Learned estimates of DFT results for known or invented materials (not calculations).

trigonal Rb3As5O9 [P31m, trigonal] was studied in ML-r2SCAN, where its mean electron mass equals 1.00 m_e. orthorhombic GaMgF5 [Immm, orthorhombic] was studied in ML-r2SCAN+U, where its mean electron mass equals 0.55 m_e. Within ML-r2SCAN, Ra2TlNbO6 [Fm-3m] is found to have a mean electron mass of 0.44 m_e. triclinic C15H12N4O4 [P-1, triclinic] was studied in ML-r2SCAN+rVV10, where its mean electron mass equals 8.2 m_e. Within ML-r2SCAN+U, triclinic CoLaSeO6 [P-1, triclinic] is found to have a mean electron mass of 6.0 m_e. monoclinic NaLiGe2O5·2H2O [C2/c, monoclinic] was studied in ML-r2SCAN, where its mean electron mass equals 0.48 m_e. Within ML-r2SCAN, orthorhombic Ga4CdSrO8 [Imm2, orthorhombic] is found to have a mean electron mass of 0.33 m_e. Within ML-r2SCAN, monoclinic NbIrBa2O6 [C2/c, monoclinic] is found to have a mean electron mass of 0.68 m_e.